Fe (110)/rock salt-structured LiF (110) | ML-r²SCAN+rVV10 (remark: this method failed a lab check) | work of interfacial separation per unit area 0.72 J/m²
SnAlY [F4̄3m] | ML-r2SCAN | estimated energy band gap 0.00 eV
melt-quenched amorphous (Ta₂O₅)₀.₇₂(Al₂O₃)₀.₂₂(Nb₂O₅)₀.₀₆ | ML-r²SCAN with HSE06's shift (remark: a learned potential made the glass; this method failed a lab check) | estimated Tauc bandgap E_g 4.64 eV
Ni₅YSi₃ [Cmcm] | ML-r2SCAN | B_0 176 GPa
melt-quenched amorphous B₂O₃–Nb₂O₅–Al₂O₃ (86 mol% B₂O₃, 12 mol% Nb₂O₅, 2 mol% Al₂O₃) | ML-r²SCAN+rVV10 (remark: a learned potential made the glass) | energy of formation -2.58 eV per atom
ZrZnN₂ [P3m1] | ML-HSE06 | formation energy -1.03 eV per atom
Li₈NaC₂SeN₅ [I4₁md], fluorine at the selenium position (FSe) | ML-HSE06 (remark: further charges may be stable) | acceptor level (0/-) above E_v 3.31 eV
Pd₃Cd₂O₈ [C2/m] | ML-r²SCAN+U | shear modulus 40.2 GPa
BeMgTe₂ [Pmc2₁], magnesium antisite on the beryllium site (MgBe) | ML-r²SCAN with HSE06 band edges (remark: further charges may be stable) | donor level (+/0) above E_v 0.01 eV
Fd3̄m Ge (100)/Pnma NaMgF₃ (001) heterostructure | ML-r²SCAN+rVV10 with HSE06 band edges | valence band offset (film relative to the substrate) 6.62 eV
a-SiO₂/a-HfO₂ interface with Li–Ca oxide interlayer (cation ratio 75:25) | ML-r2SCAN (remark: a learned potential made the glass; this method failed a lab check; the HfO2 is largely crystalline) | ΔVt -0.852 V
Nb₄SnBa₆O₁₈ [R3̄m], lanthanum at the barium position (LaBa), Δμ at the growth limit of lowest defect ΔH_f | ML-r²SCAN with HSE06 band edges (remark: further charges may be stable) | formation energy (E_F = E_g/2) -0.70 eV
Pt₂Co₁₆Al₁₅S₃ [P3̄m1] | ML-r²SCAN+rVV10 | shear modulus 77 GPa
Cs₂N₂O₅ [Ima2] | ML-HSE06 | estimated energy band gap 4.17 eV
BaTiO3/LaAl0.5Sc0.5O3 on SrTiO3(001) | an ML model of a dielectric-dependent hybrid + SOC (remark: this method failed a lab check) | conduction band offset (second layer relative to the first layer) 2.88 eV
antimony pentasulfide [P2₁/c] | ML-r2SCAN | formation energy -0.16 eV per atom
Nb₃Ti₅SbC₃S₇ [P3m1] | ML-r2SCAN | plasma frequency ω_p 2.78 eV
F4̄3m ZnSe (110)/Amm2 CaTiO₃ (010) heterostructure, coincidence cell 3 | ML-r²SCAN+rVV10 with HSE06 band edges | valence band offset (film relative to the substrate) 2.49 eV
Fm3̄m TiN (100)/P4₂/mnm SnO₂ (110) contact | ML-r²SCAN+rVV10 with HSE06 band edges (remark: this method failed a lab check) | electron injection barrier -0.46 eV
BiAg₃HfF₁₀ [Pmn2₁], chlorine at the silver position (ClAg) | ML-HSE06 (remark: further charges may be stable) | donor level (+/0) above E_v 1.33 eV
melt-quenched amorphous ZrO₂–Al₂O₃–SrO (87.8 mol% ZrO₂, 5.8 mol% Al₂O₃, 6.3 mol% SrO) | ML-r²SCAN with HSE06's shift (remark: a learned potential made the glass; this method failed a lab check) | estimated Tauc bandgap E_g 5.18 eV
Y(0001) on PtSi(011) (MnP structure) | ML-r²SCAN+rVV10 (remark: this method failed a lab check) | work of interfacial separation per unit area 3.50 J/m²
Ir₃C [P6₃22] | ML-r2SCAN (remark: without LO-TO splitting) | ω_max(Γ) 565 cm⁻¹
SnHgLi₂Se₄ [Pmn2₁], lithium-site vacancy (VLi) | ML-DD-RSH-CAM (remark: further charges may be stable) | acceptor level (0/-) above E_v 0.59 eV